Rough figures, taken from calculations and perturbed at random

Formula & Symmetry & System & Theory & Remark & Result \\
\hline
indium gallium zinc oxide & P2/m & complex of a nitrogen atom occupying an oxygen lattice site and a silicon atom occupying a gallium lattice site, ordered alloy & approximate HSE06 & - & transition level above valence band (+1/0) 1.61 eV \\
β-gallia & C2/m & complex of a carbon atom occupying an oxygen lattice site and a silicon atom occupying a gallium lattice site & approximate HSE06 & C_O–Si_Ga(+5) may not be converged & transition level above valence band (+5/+1) 2.3 eV \\